Surrogate-model predictions

Crystal  Symmetry  System  Theory  Remark  Result
rhombohedral AlLaO3  R-3c  complex of an As atom occupying an O lattice site and Na in an interstitial position  estimated HSE06 hybrid DFT  -  binding energy (energy cost of separating the pair) for (As_O–Na_i) (q = +6) from As_O (q = +5) + Na_i (q = +1) -0.38 eV
diamond (C)  -  complex of Cd at a substitutional site and P at a substitutional site  estimated HSE06 hybrid DFT  -  binding energy (energy cost of separating the pair) for (Cd_C–P_C) (q = -1) from Cd_C (q = -2) + P_C (q = +1) 1.41 eV
hexagonal La2O3  -  complex of an Ag atom occupying a La lattice site and the O self-interstitial  ML-predicted HSE06 hybrid DFT  shallow levels aren't counted  (2−/0) defect level above the top of the valence band 1.42 eV
sapphire (Al2O3)  -  complex of a W atom occupying an Al lattice site and a missing O atom  ML-estimated HSE06 hybrid DFT  shallow levels aren't counted  (−/0) defect level above the top of the valence band 6.08 eV
α-quartz SiO2  P3221  interstitial K next to interstitial K  ML-predicted HSE06 hybrid DFT  -  binding energy (energy cost of separating the pair) for (K_i–K_i) (q = +2) from K_i (q = +1) + K_i (q = +1) -0.95 eV
magnesium oxide MgO  -  complex of an Ag atom occupying a Mg lattice site and a Li atom occupying a Mg lattice site  surrogate HSE06 hybrid DFT  shallow levels aren't counted  (0/+) defect level above the top of the valence band 0.17 eV
hafnium zirconium oxide HfZrO4  Pc  complex of a Sc atom occupying a Zr lattice site and a Ta atom occupying a Zr lattice site, an ordered alloy  estimated HSE06 hybrid DFT  -  binding energy (energy cost of separating the pair) for (Sc_Zr–Ta_Zr) (q = -4) from Sc_Zr (q = -1) + Ta_Zr (q = -3) -0.3 eV
β-Ga2O3  C2/m  Si on Ga's site next to interstitial Cu  estimated HSE06 hybrid DFT  -  binding energy (energy cost of separating the pair) for neutral defects 0.7 eV